monoclinic TiPd5S6(131) surface (C2/m, #12)
functional: ML-RPBE
DFT-RPBE CH3 adsorption energy: 0.7 eV

ζ-Cu10Sn3(10-10) surface (P6_3/m, #176)
functional: ML-BEEF-vdW, on RPBE's structures
E_ads(H) from BEEF-vdW: -0.2 eV

orthorhombic AgCdAsO4(010) surface (Fdd2, #43)
functional: an ML model of the study of adsorption in HSE06 (starting from r²SCAN+rVV10's structures)
CO adsorption energy (HSE06): -0.5 eV

tetragonal La3Mn2Ga10Ag3Po4(001) surface (P-4m2, #115)
functional: ML-RPBE
DFT-RPBE CO adsorption energy: -0.3 eV

rhombohedral HfNbSi2(10-14) surface (R-3m, #166)
functional: ML-BEEF-vdW, on RPBE's structures
E_ads(N) from BEEF-vdW: -0.7 eV

monoclinic Y4Ga2Ge3B(10-2) surface (P2_1/m, #11)
functional: ML-RPBE
DFT-RPBE CO adsorption energy: -1.0 eV

monoclinic Y7In3N2(100) surface (Pm, #6)
functional: ML-RPBE
DFT-RPBE CO adsorption energy: -1.9 eV

tetragonal PtRhMg(111) surface (P4/nmm, #129)
functional: ML-RPBE
energy of oxygen adsorption with the revised Perdew–Burke–Ernzerhof (RPBE) functional: 0.0 eV

Li3BaSn2 (C2/m), (100) surface
functional: ML-DFT (r2SCAN)
E_ads(H) from r2SCAN: -0.4 eV

monoclinic K2SrUTe4(100) surface (P2/m, #10)
functional: ML-RPBE
energy of chlorine adsorption with the revised Perdew–Burke–Ernzerhof (RPBE) functional: -0.9 eV

hexagonal Mo5Si3(0001) surface
functional: ML-DFT (r2SCAN)
*CH3 adsorption energy ΔE from r2SCAN: -0.1 eV

tetragonal Y2Ni3IrSi4(001) surface (P-4m2, #115)
functional: ML-DFT (r2SCAN)
E_ads(F) from r2SCAN: -2.7 eV

cubic La3Sm2S2(211) surface (I2_13, #199)
functional: ML-RPBE
energy of nitrogen adsorption with the revised Perdew–Burke–Ernzerhof (RPBE) functional: -2.9 eV

triclinic Mg3Co3BAsS4O4(001) surface (P-1, #2)
functional: an ML model of the study of adsorption in HSE06 (starting from r²SCAN's structures)
CO adsorption energy (HSE06): -0.5 eV

Mo3GaB5 (Fdd2), (010) surface
functional: an ML model of the study of adsorption in HSE06 (starting from r²SCAN+rVV10's structures)
O adsorption energy (HSE06): -0.2 eV

orthorhombic Sr3Pt4Ga7(201) surface (Cmmm, #65)
functional: ML-RPBE
energy of hydrogen adsorption with the revised Perdew–Burke–Ernzerhof (RPBE) functional: -0.1 eV

monoclinic TiBi2(20-1) surface (C2/m, #12)
functional: an ML model of the study of adsorption in HSE06 (starting from r²SCAN's structures)
CO adsorption energy (HSE06): -0.8 eV

orthorhombic Ba3Ca3Ir2O10(011) surface (Pmma, #51)
functional: ML-RPBE
energy of hydrogen adsorption with the revised Perdew–Burke–Ernzerhof (RPBE) functional: -0.9 eV

orthorhombic Zr4NiCu(010) surface (Cmmm, #65)
functional: ML-RPBE
DFT-RPBE CO adsorption energy: -2.8 eV

NiInS2 (I-42d), (213) surface
functional: ML-BEEF-vdW, on RPBE's structures
adsorption energy ΔE_ads of CO calculated with the BEEF-vdW functional: -0.7 eV

tetragonal CuZn4S5(110) surface (I-4, #82)
functional: an ML model of the study of adsorption in HSE06 (starting from r²SCAN's structures)
S adsorption energy (HSE06): 0.6 eV

rhombohedral Zn4Fe2Te2PdRh2(01-15) surface (R-3m, #166)
functional: ML-RPBE
energy of hydrogen adsorption with the revised Perdew–Burke–Ernzerhof (RPBE) functional: -0.2 eV

hexagonal CaNi3(10-10) surface (P6_3/mmc, #194)
functional: ML-RPBE
energy of nitrogen adsorption with the revised Perdew–Burke–Ernzerhof (RPBE) functional: -0.5 eV

orthorhombic Y2Pd5Pt(121) surface (Pbam, #55)
functional: an ML model of the study of adsorption in HSE06+D4 (starting from r²SCAN's structures)
E_ads of CH3 (HSE06+D4): 0.2 eV

monoclinic PmScSiO5(11-1) surface (C2/c, #15)
functional: an ML model of the study of adsorption in HSE06+D4 (starting from r²SCAN+rVV10's structures)
H adsorption energy (HSE06+D4): 1.0 eV

rhombohedral Sn2NF(10-17) surface (R-3m, #166)
functional: ML-RPBE
energy of oxygen adsorption with the revised Perdew–Burke–Ernzerhof (RPBE) functional: 0.7 eV

orthorhombic Sr2AgZn3(130) surface (Imm2, #44)
functional: ML-RPBE
DFT-RPBE CH3 adsorption energy: 0.7 eV

KLiAgPS4 (I-4), (103) surface
functional: ML-DFT (r2SCAN)
*CO adsorption energy ΔE from r2SCAN: -0.5 eV

Mn2P2O7 (C2), (20-1) surface
functional: an ML model of the study of adsorption in HSE06 (starting from r²SCAN's structures)
S adsorption energy (HSE06): 0.8 eV

cubic Cd2Sc3IrS8(100) surface (P4_332, #212)
functional: ML-RPBE
energy of carbon adsorption with the revised Perdew–Burke–Ernzerhof (RPBE) functional: 3.6 eV

orthorhombic Ba3SrMg2AlGa4(001) surface (Pmmn, #59)
functional: ML-RPBE
energy of nitrogen adsorption with the revised Perdew–Burke–Ernzerhof (RPBE) functional: -0.4 eV

cubic Pd7Sb(111) surface (Fm-3m, #225)
functional: an ML model of the study of adsorption in HSE06+D4 (starting from r²SCAN's structures)
E_ads of CO (HSE06+D4): -2.2 eV